Learned estimates of DFT results for real and hypothetical materials

orthorhombic Ca2AgIr (100) surface in No. 63; ML-DFT (r2SCAN); fluorine adsorption energy calculated with the r²SCAN functional -2.67 eV
monoclinic YSc2In3Se6 in No. 12, Zr_Y center; ML-hybrid DFT (HSE06) (remark: further charges may be stable); transition level ε(1+/0) measured from the VBM 0.34 eV
tetragonal CrZrSbO6 in No. 102; ML-PBEsol+U; electronic part of the relative permittivity (ε_el) 5.12
CrSn on amorphous ZrO2; ML-DFT (r2SCAN) (remark: a learned potential made the glass); W_sep (unrelaxed) 0.73 J/m²
Ag2Zr12O25 in P1, (001) surface; ML-DFT (r2SCAN); surface energy 1.01 J/m²
rhombohedral CaIrF6 in No. 148; ML-hybrid DFT (HSE06); electronic part of the relative permittivity (ε_el) 2.24
gallium-silicon-antimony-tellurium-selenium glass (20 at.% Ga, 20 at.% Si, 3 at.% Sb, 34 at.% Te and 23 at.% Se); ML-hybrid DFT (HSE06) (remark: a learned potential made the glass); predicted bandgap energy with band tails omitted 1.95 eV
β-Al0.75Ga1.25O3/β-Al0.25In0.25Ga1.5O3 on β-Al0.25Ga1.75O3(001); an ML model of a dielectric-dependent hybrid + spin-orbit coupling (remark: this method failed a lab check); ΔE_c (β-Al0.25In0.25Ga1.5O3 relative to β-Al0.75Ga1.25O3) -0.65 eV
Ca2YGaO5 in Cc; ML-hybrid DFT (HSE06); electronic part of the relative permittivity (ε_el) 3.38
chalcopyrite BeSnN2; ML-DFT (r2SCAN); ε(0) 11.8
tetragonal Sr10In3Bi14P14Ir in No. 139; ML-DFT (r2SCAN); ρ(300 K) 63 μΩ·cm
rhombohedral LiNbTeO6 in No. 146; ML-r²SCAN+rVV10; bulk modulus B_0 121 GPa
ZrNb3V8 in P3m1, (10-12) surface; ML-DFT (r2SCAN); WF 3.77 eV
rhombohedral Ca12VP7O32 in No. 166; ML-DFT (r2SCAN); electronic part of the relative permittivity (ε_el) 3.04
cubic strontium yttrium oxide in No. 227, Dy_Y center, growth conditions giving the lowest defect formation energy; ML-r²SCAN with HSE06 band edges (remark: further charges may be stable); formation energy with the Fermi level at midgap 0.10 eV
orthorhombic Mg3Zr2Sc4Al6 in No. 42; ML-DFT (r2SCAN); formation enthalpy -0.34 eV per atom